Output of a DFT surrogate for known or invented materials (not first-principles results)

1. hexagonal iridium monophosphide (IrP) (P6_3/mmc), (0001) surface plane: ML-r²SCAN surface energy 1.22 J m-2
2. monoclinic Nb2O3I4 (C2/c), V_Nb migration, ion charge: 3, path: the easiest: ML-r2SCAN on a learned potential's paths diffusion barrier 1.73 eV
3. rhombohedral KSmS2 (R-3m): ML-r2SCAN+rVV10 hole effective mass mp* 0.97 m_e
4. Ba4Hf3O10 (I4/mmm), K on Ba's site, in the growth that favours it most: ML-r2SCAN with HSE06 band edges (remark: further charges may be stable) energy of defect formation with the Fermi level at the gap centre -0.80 eV
5. BaSrSnCl3F3 (Cmce): ML-r²SCAN me* 0.97 m_e
6. monoclinic La2AlCoIr (C2/c): ML-r2SCAN, quasi-harmonic to first order mean linear thermal expansion coefficient at room temperature from r2SCAN 10.1 10⁻⁶/K
7. tetragonal TcNi3 (I4/mmm), (112) surface plane: ML-r²SCAN surface energy 2.34 J m-2
8. cubic strontium aluminum tantalate (Sr2AlTaO6) (Fm-3m): ML-r²SCAN me* 1.03 m_e
9. triclinic C11H21O2P (P-1): ML-r2SCAN+rVV10 hole effective mass mp* 12.8 m_e
10. Cs2Rb2OCl2 (I4/mmm): ML-r2SCAN+rVV10 me* 0.44 m_e
11. Pd2Si in contact with InGaP2(110): ML-r²SCAN interfacial energy 0.89 J m-2
12. orthorhombic Gd2C2O7 (Cmc2_1): ML-r²SCAN hole effective mass mp* 3.6 m_e
13. CsTaBi2O6 (Pmn21), interstitial O: ML-r2SCAN with HSE06 band edges (remark: further charges may be stable) transition level ε(0/1+) measured from the VBM 0.88 eV
14. rhombohedral SrScRhS4 (R3m), (10-14) surface plane, from the bulk band edges: ML-r²SCAN ionization potential 4.87 eV
15. In0.9Nb0.1O1.6 on a 1L-WS2 substrate: ML-r2SCAN with hybrid band edges (remark: a learned potential made the glass; this method failed a lab check) conduction-band offset ΔEc (barrier for electrons) -0.99 eV
16. tetragonal Ni4CuTb (P4/mmm): ML-r²SCAN (remark: 4f levels left out) estimated electronic band gap 0.00 eV